amorphous Ge–Te–Se (10 at.% Ge, 61 at.% Te and 29 at.% Se) was studied in ML-r2SCAN+rVV10 (remark: a learned potential made the glass), where its average bond distance equals 2.642 Å.
Within ML-r2SCAN+rVV10, amorphous Bi–Se–S (43 at.% Bi, 45 at.% Se and 12 at.% S) (remark: a learned potential made the glass) is found to have an average bond distance of 2.672 Å.
Within ML-r²SCAN, amorphous W–B (53 at.% W and 47 at.% B) (remark: a learned potential made the glass) is found to have an average bond distance of 2.521 Å.
Within ML-r2SCAN+rVV10, amorphous Zr68Al32 oxide (remark: a learned potential made the glass) is found to have an average bond distance of 2.053 Å.
Ni–Al–P glass (65 at.% Ni, 25 at.% Al and 10 at.% P) was studied in ML-r²SCAN (remark: a learned potential made the glass), where its average bond distance equals 2.518 Å.
Within ML-r2SCAN+rVV10, amorphous Ge–P–Te–Se (26 at.% Ge, 30 at.% P, 20 at.% Te and 24 at.% Se) (remark: a learned potential made the glass) is found to have an average bond distance of 2.443 Å.
Within ML-r2SCAN+rVV10, amorphous Ge–Te–Se (35 at.% Ge, 48 at.% Te and 17 at.% Se) (remark: a learned potential made the glass) is found to have an average bond distance of 2.595 Å.
Within ML-r2SCAN+rVV10, amorphous Zr0.62Mg0.38Ox (remark: a learned potential made the glass) is found to have an average bond distance of 2.097 Å.
amorphous Sn42Ca31B27 oxynitride with 39% N was studied in ML-r2SCAN+rVV10 (remark: a learned potential made the glass), where its average bond distance equals 2.152 Å.
amorphous Ta56Hf40Fe4 oxide was studied in ML-r2SCAN+rVV10 (remark: a learned potential made the glass), where its average bond distance equals 2.035 Å.
Within ML-r2SCAN+rVV10, amorphous Si–Sb–Te–Se (6 at.% Si, 7 at.% Sb, 64 at.% Te and 23 at.% Se) (remark: a learned potential made the glass) is found to have an average bond distance of 2.692 Å.
amorphous Sn57Si30In13 oxide was studied in ML-r2SCAN+rVV10 (remark: a learned potential made the glass), where its average bond distance equals 1.971 Å.
Within ML-r2SCAN+rVV10, amorphous Ge41Nb24Sb15Se20 (remark: a learned potential made the glass) is found to have an average bond distance of 2.584 Å.
Within ML-r2SCAN+rVV10, amorphous Zn50Ga43Sn7 oxide (remark: a learned potential made the glass) is found to have an average bond distance of 1.948 Å.
Within ML-r2SCAN+rVV10, amorphous Ge0.4Hf0.24Y0.2Ta0.16Ox (remark: a learned potential made the glass) is found to have an average bond distance of 2.033 Å.
Within ML-r²SCAN, amorphous W68N19P13 (remark: a learned potential made the glass) is found to have an average bond distance of 2.701 Å.
amorphous Si78Ta22 oxynitride with 50% N was studied in ML-r2SCAN+rVV10 (remark: a learned potential made the glass), where its average bond distance equals 1.797 Å.
Co–Nb–Ta–B glass (65 at.% Co, 15 at.% Nb, 8 at.% Ta and 12 at.% B) was studied in ML-r²SCAN (remark: a learned potential made the glass), where its average bond distance equals 2.553 Å.
amorphous Si0.4Ta0.32B0.28Ox was studied in ML-r2SCAN+rVV10 (remark: a learned potential made the glass), where its average bond distance equals 1.703 Å.
amorphous Zn0.38Si0.26K0.2In0.16Ox was studied in ML-r2SCAN+rVV10 (remark: a learned potential made the glass), where its average bond distance equals 2.176 Å.
Within ML-r2SCAN+rVV10, amorphous Hf0.66La0.21Y0.07Al0.06Ox (remark: a learned potential made the glass) is found to have an average bond distance of 2.200 Å.
amorphous zirconium hafnium aluminum silicon oxynitride (Zr0.72Hf0.12Al0.11Si0.05O1.463N0.321) was studied in ML-r2SCAN+rVV10 (remark: a learned potential made the glass), where its average bond distance equals 2.100 Å.
Within ML-r2SCAN+rVV10, amorphous Sc–N (46 at.% Sc and 54 at.% N, 3.016 g/cm3) (remark: a learned potential made the glass) is found to have an average bond distance of 2.025 Å.
a-In<sub>0.9</sub>Si<sub>0.1</sub>O<sub>x</sub>N<sub>y</sub> (N/(N+O) = 0.22) was studied in ML-r2SCAN+rVV10 (remark: a learned potential made the glass), where its average bond distance equals 2.163 Å.
Within ML-r2SCAN+rVV10, amorphous Ge–Sb–Se (22 at.% Ge, 15 at.% Sb and 63 at.% Se) (remark: a learned potential made the glass) is found to have an average bond distance of 2.470 Å.
Within ML-r2SCAN+rVV10, amorphous Ga0.54Zn0.36Sn0.1Ox (remark: a learned potential made the glass) is found to have an average bond distance of 1.943 Å.
amorphous LaTiOx (La:Ti = 98:2) was studied in ML-r2SCAN+rVV10 (remark: a learned potential made the glass), where its average bond distance equals 2.439 Å.
Within ML-r2SCAN+rVV10, amorphous In0.55Ge0.21Zn0.13Al0.11Ox (remark: a learned potential made the glass) is found to have an average bond distance of 2.039 Å.
Within ML-r2SCAN+rVV10, amorphous Sn0.68W0.16Al0.16Ox (remark: a learned potential made the glass) is found to have an average bond distance of 1.999 Å.
amorphous Bi0.52Pb0.32Al0.16Ox was studied in ML-r2SCAN+rVV10 (remark: a learned potential made the glass), where its average bond distance equals 2.213 Å.
Within ML-r2SCAN+rVV10, a-Hf<sub>0.64</sub>Sr<sub>0.36</sub>O<sub>x</sub>N<sub>y</sub> (N/(N+O) = 0.05) (remark: a learned potential made the glass) is found to have an average bond distance of 2.277 Å.
amorphous Ge–Te (53 at.% Ge and 47 at.% Te) was studied in ML-r2SCAN+rVV10 (remark: a learned potential made the glass), where its average bond distance equals 2.687 Å.